Formula & Symmetry & Theory & K/G \\
\hline
CaNi$_{2}$F$_{6}$ & P-31m & ML-r2SCAN+U & 2.45 \\
V$_{12}$H$_{10}$Br$_{3}$N$_{2}$Sb & P-1 & ML-r2SCAN+rVV10 & 1.85 \\
NiS2O7 & P-1 & ML-DFT (r2SCAN) & 1.58 \\
LaRhTa$_{3}$ & I4mm & ML-DFT (r2SCAN) & 3.32 \\
Mg$_{6}$Rh$_{7}$Al$_{16}$ & Fm-3m & ML-DFT (r2SCAN) & 2.00 \\
YRuRhSn & F-43m & ML-DFT (r2SCAN) & 2.03 \\
NbMnCu & Imma & ML-DFT (r2SCAN) & 1.73 \\
YSc$_{8}$Zn$_{8}$Sn$_{8}$Pt$_{7}$ & P1 & ML-DFT (r2SCAN) & 2.19 \\
PdSc$_{3}$O$_{6}$ & R3 & ML-r2SCAN+U & 2.60 \\
Zn2TiV3(SO4)6 & P1 & ML-r2SCAN+U & 2.38 \\
SrMn12 & Imm2 & ML-DFT (r2SCAN) & 1.147 \\
Cs$_{2}$LiUBr$_{6}$ & Cmcm & ML-r2SCAN+U & 1.88 \\
ScPd7Si2 & I4/mmm & ML-DFT (r2SCAN) & 2.80 \\
NbW3C3N & Pmm2 & ML-DFT (r2SCAN) & 1.40 \\
La$_{2}$AgZn$_{2}$ & C2/m & ML-DFT (r2SCAN) & 3.58 \\
Ca$_{2}$Zr$_{3}$Tl$_{2}$C$_{3}$ & P2$_{1}$/m & ML-r2SCAN+rVV10 & 1.76 \\
U$_{4}$Co$_{4}$AlGe & P-4 & ML-DFT (r2SCAN) & 3.14 \\
Y$_{5}$AgPd$_{2}$ & I4/mcm & ML-DFT (r2SCAN) & 4.59 \\
La$_{5}$Sc$_{5}$Al$_{6}$ & P4$_{2}$/mmc & ML-DFT (r2SCAN) & 1.64 \\
La$_{5}$SbS$_{5}$ & C2/m & ML-r2SCAN+rVV10 & 1.91 \\
La$_{2}$RuCu$_{3}$ & Cm & ML-DFT (r2SCAN) & 4.14 \\
CoPdAl$_{2}$ & Pmc2$_{1}$ & ML-DFT (r2SCAN) & 2.05 \\
BiCs$_{3}$S$_{4}$ & Pm-3n & ML-DFT (r2SCAN) & 2.44 \\
VCo$_{8}$ & I4/mmm & ML-DFT (r2SCAN) & 2.01 \\